Approximate values from a learned model for possibly hypothetical materials (not first-principles results).

Mg24SbPd4 (P-1) was studied in ML-r²SCAN, quasi-harmonic to first order, where its r2SCAN-calculated average linear thermal expansivity at T = 300 K equals 18.1 ppm/°C.